# Approximate values from a learned model (not calculations)

## Sc2Nb2SiC3 (P63/mmc)
ML-r²SCAN results
plasma frequency ωp: 3.59 eV

## Fe6Mg5Sn (Immm)
ML-r²SCAN results
plasma frequency ωp: 3.32 eV

## YCu3ZnBe(0001) (R3m)
an ML model of the study of adsorption in HSE06+D4 (starting from r²SCAN's structures) results
ΔE_H* (HSE06+D4): -0.78 eV

## LiCuSnO4 (C2/m)
ML-r²SCAN results
electron effective mass: 3.7 m0

## Si0.9Ta0.1O1.271N0.519 glass
an ML model of a learned potential results
mass density: 3.12 g/cm^3

## 26.7Al2O3·47.3SiO2·17.6Y2O3·8.4La2O3 glass
ML-r²SCAN results
remark: a learned potential made the glass
static relative permittivity εr: 10.8

## Cs2Nb2BiP (P4mm)
ML-r²SCAN+rVV10 results
ΔHf: -0.46 eV per atom

## BeCN2(110) (I-42d), from the bulk band edges
ML-r²SCAN results
ionization potential: 7.10 eV

## Ca3Al3SbGe2O14 (P321), neutral Sb vacancy, Sb-rich
ML-r²SCAN results
E_form: 11.55 eV

## ZnTe(110)/RhTe2 interface
ML-r²SCAN results
interfacial energy γ: 0.77 J m⁻²

## FeInS2 (Ibam)
ML-r²SCAN+rVV10 results
electron effective mass: 3.4 m0

## 22.3In2O3·37.8SnO2·27ZnO·12.8Al2O3 glass
ML-r²SCAN results
remark: a learned potential made the glass
static relative permittivity εr: 14.1

## 56.2Ta2O5·26.6SiO2·17.2PbO glass
ML-r²SCAN+rVV10 results
remark: a learned potential made the glass
Young's modulus: 75 GPa

## La-ended X1 oxyorthosilicate-structured La2SiO5(010)–Os(0001) interface
ML-r²SCAN+rVV10 with HSE06 band edges results
n-type Schottky barrier: 2.72 eV

## ordered Mg0.8Cd0.2S(310) (I4/m), from the bulk band edges
ML-r²SCAN+rVV10 results
ionization potential: 5.33 eV

## rock salt-structured KCl(001)–Cu3Au(111) interface
ML-r²SCAN+rVV10 with HSE06 band edges results
n-type Schottky barrier: 3.10 eV

## ordered Ba0.25Ca1.75Zr3O8 (Cm)
ML-r²SCAN results
estimated bandgap energy: 4.35 eV

## ScAl7P8 (P3m1), O incorporated on the P sublattice (O_{P})
ML-r²SCAN with HSE06 band edges results
remark: further charges may be stable
(1−/0) defect level above the top of the valence band: 2.12 eV

## Sr5Au2Sn (I4/mcm)
ML-r²SCAN results
estimated bandgap energy: 0.00 eV

## LaLuO3/PbSnO3 heterojunction, pseudomorphic on KNbO3(001)
an ML model of a dielectric-dependent hybrid with spin–orbit coupling results
remark: this method failed a lab check
valence band offset of LaLuO3 with respect to PbSnO3: -0.03 eV

## CoO2 (Pnnm), (100) surface
ML-r²SCAN results
r²SCAN ΔE_ads(H): -2.00 eV

## Ge18Sb38Se44 glass
ML-r²SCAN with HSE06's shift results
remark: a learned potential made the glass; this method failed a lab check
estimated E_Tauc: 0.69 eV

## 56HfO2·30ZrO2·14SiO2 glass
ML-r²SCAN results
remark: a learned potential made the glass
static relative permittivity εr: 17.7

## Ca2MgO3 (P-3m1), Sr incorporated on the Ca sublattice (Sr_{Ca})
an ML model of the study of a defect (r²SCAN, against HSE06's band edges, with one trapped carrier's self-interaction removed) results
remark: further charges may be stable
ΔHf of the defect at EF = E_VBM + Eg/2 in its most favorable growth limit: 0.51 eV

## Rb2UTe2O10(100) (C2/m), from the bulk band edges
ML-HSE results
ionization potential: 5.46 eV

## PbTi9O20(201) (C2/m)
ML-r²SCAN results
ionization potential: 7.50 eV

## 73Al2O3·27Bi2O3 glass
ML-r²SCAN+rVV10 results
remark: a learned potential made the glass
ΔEf: -2.71 eV per atom

## 35B2O3·33La2O3·32Al2O3 glass
ML-r²SCAN results
remark: a learned potential made the glass
static relative permittivity εr: 12.4

## LaYMg28Nb2 (Fm-3m)
ML-r²SCAN results
ΔHf: 0.01 eV per atom

## LaY12Ir14Pd7 (Fm-3m)
ML-r²SCAN results
ρ(300 K): 33.5 μΩ-cm

## Hg2GaTe3I (P21)
ML-r²SCAN+rVV10 results
electron effective mass: 0.178 m0

## GaAs0.5Sb0.5/In0.8125Al0.1875As on InAs(001)
ML-HSE06 with spin–orbit coupling results
remark: this method failed a lab check
valence band offset of GaAs0.5Sb0.5 with respect to In0.8125Al0.1875As: 0.52 eV